In place of calculations or measurements, all entries below give a machine-learned model's estimate of what the named method would yield. Some random noise has been added.

The entry for an extra N atom between lattice sites with the Ru-on-Ge substitution as its nearest neighbour in SiGe, ordered as zinc blende (the real alloy is random) records the surrogate HSE06 neutral-state binding energy as 1.0 eV.
The entry for an interstitial Hf atom where ScSb meets Ge(001) (remark: an idealized interface) records the surrogate r2SCAN segregation energy (negative when the best interface site is more stable than a site inside the semiconductor) as -2.50 eV.
Next is the Al(001)-on-Ti-ended TiB2(0001) (aluminium diboride structure) interface carrying 9.5 Al atoms per square nanometre (remark: not checked against measurements), where surrogate r2SCAN puts the relaxed separation work at 2.2 J/m².
Question: For a single Li interstitial immediately neighbouring Co occupying one Ga site in zinc-blende GaAs, what is the neutral-pair binding energy (positive when the pair is more stable than its separate neutral parts) in surrogate HSE06? Answer: about 0.7 eV.
The entry for one Ge atom in place of a host Te atom immediately neighbouring one Co atom adsorbed on the sheet in monolayer MoTe2 records the surrogate HSE06 pair dissociation energy (energy needed to split the neutral pair into isolated neutral defects) as about 1.7 eV.
The surrogate HSE06 number for the association energy (energy released on pairing, with all species neutral) of Co substituting for Si as a nearest neighbour of interstitial Fe in SiGe is about 2.0 eV.
As for the interface between Mo(110) and SrO-ended cubic perovskite-type SrTiO3(001) containing 4.9e14 atoms/cm² of B (remark: not checked against measurements), the relaxed work of separation with surrogate r2SCAN comes out at about 1.8 J/m2.
Applied to Si containing a single Na interstitial attached to a cluster of three As substituted next to a vacancy, surrogate HSE06 gives the trap binding energy (last interstitial only, all species neutral, positive if trapped) as 2.6 eV.
Within surrogate HSE06, the pair binding energy (energy of the isolated neutral defects minus that of the neutral pair) for the Si_In substitutional defect paired with a single B interstitial at nearest-neighbour distance in InGaZnO4 (P2/m) comes to 0.1 eV.
